# Approximate values from a learned model

With ML-r2SCAN, we obtain for Y in Cu at 900 K a Gibbs energy of GB segregation of -1.40 eV.
Calculations on a solid solution of phosphorus in nickel at a temperature of 500 K with ML-r2SCAN yield a Gibbs energy of GB segregation of -1.06 eV.
With ML-r2SCAN, we obtain for a solid solution of rhenium in copper at a temperature of 450 K a Gibbs energy of GB segregation of -0.27 eV.
With ML-r2SCAN, we obtain for K in Co at 600 K a Gibbs energy of GB segregation of -1.88 eV.
With ML-r2SCAN, we obtain for a solid solution of potassium in tantalum at a temperature of 850 K a Gibbs energy of GB segregation of -1.72 eV.
With ML-r2SCAN, we obtain for a solid solution of gallium in titanium at a temperature of 600 K a Gibbs energy of GB segregation of -0.25 eV.
With ML-r2SCAN, we obtain for a solid solution of vanadium in tungsten at a temperature of 650 K a Gibbs energy of GB segregation of -0.17 eV.
With ML-r2SCAN, we obtain for a solid solution of barium in palladium at a temperature of 400 K a Gibbs energy of GB segregation of -1.51 eV.
With ML-r2SCAN, we obtain for O in Al at 650 K a Gibbs energy of GB segregation of -0.31 eV.
With ML-r2SCAN, we obtain for a solid solution of carbon in nickel at a temperature of 400 K a Gibbs energy of GB segregation of -0.82 eV.
With ML-r2SCAN, we obtain for a solid solution of oxygen in nickel at a temperature of 800 K a Gibbs energy of GB segregation of -1.28 eV.
Calculations on a solid solution of oxygen in gold at a temperature of 450 K with ML-r2SCAN yield a Gibbs energy of GB segregation of -0.41 eV.
With ML-r2SCAN, we obtain for a solid solution of selenium in silver at a temperature of 400 K a Gibbs energy of GB segregation of -0.36 eV.
Calculations on a solid solution of bismuth in rhodium at a temperature of 800 K with ML-r2SCAN yield a Gibbs energy of GB segregation of -0.91 eV.
With ML-r2SCAN, we obtain for Pt in Rh at 500 K a Gibbs energy of GB segregation of -0.22 eV.
Calculations on Ru in Ir at 800 K with ML-r2SCAN yield a Gibbs energy of GB segregation of -0.07 eV.
With ML-r2SCAN, we obtain for a solid solution of magnesium in nickel at a temperature of 650 K a Gibbs energy of GB segregation of -0.56 eV.
Calculations on Se in hcp Co at 500 K with ML-r2SCAN yield a Gibbs energy of GB segregation of -0.73 eV.
Calculations on a solid solution of zirconium in titanium at a temperature of 400 K with ML-r2SCAN yield a Gibbs energy of GB segregation of -0.17 eV.
Calculations on a solid solution of lanthanum in aluminum at a temperature of 500 K with ML-r2SCAN yield a Gibbs energy of GB segregation of -1.82 eV.
With ML-r2SCAN, we obtain for a solid solution of beryllium in aluminum at a temperature of 400 K a Gibbs energy of GB segregation of -0.39 eV.
Calculations on a solid solution of antimony in molybdenum at a temperature of 700 K with ML-r2SCAN yield a Gibbs energy of GB segregation of -1.11 eV.
Calculations on a solid solution of tin in cobalt at a temperature of 500 K with ML-r2SCAN yield a Gibbs energy of GB segregation of -0.65 eV.
With ML-r2SCAN, we obtain for a solid solution of arsenic in aluminum at a temperature of 900 K a Gibbs energy of GB segregation of -0.46 eV.
Calculations on a solid solution of beryllium in copper at a temperature of 700 K with ML-r2SCAN yield a Gibbs energy of GB segregation of -0.40 eV.
With ML-r2SCAN, we obtain for a solid solution of sodium in rhodium at a temperature of 500 K a Gibbs energy of GB segregation of -0.77 eV.
With ML-r2SCAN, we obtain for Se in Pd at 750 K a Gibbs energy of GB segregation of -0.70 eV.
With ML-r2SCAN, we obtain for Mn in Cu at 450 K a Gibbs energy of GB segregation of -0.24 eV.
With ML-r2SCAN, we obtain for I in Ru at 650 K a Gibbs energy of GB segregation of -1.43 eV.
With ML-r2SCAN, we obtain for a solid solution of tin in aluminum at a temperature of 900 K a Gibbs energy of GB segregation of -0.64 eV.
Calculations on P in Pt at 450 K with ML-r2SCAN yield a Gibbs energy of GB segregation of -1.48 eV.